Estimates from a network trained on simulations for real and hypothetical materials (not calculations).

When Cs3Rb2Nb3Pd3S13 in P3m1 is calculated with ML-r2SCAN + SOC, the r2SCAN gap with the coupling is 1.7 eV.
When Cs₂Rb₂ZnSb₂ in R-3m, No. 166 is calculated with ML-r2SCAN + SOC, the r2SCAN gap with the coupling is 1.1 eV.
When KSeF₅ in Pnma, No. 62 is calculated with ML-r2SCAN + SOC, the r2SCAN gap with the coupling is 5.8 eV.
We ran ML-r2SCAN + SOC on C₆H₂N₆O₂ in P2₁/c, No. 14 and found that its r2SCAN gap with the coupling is 2.9 eV.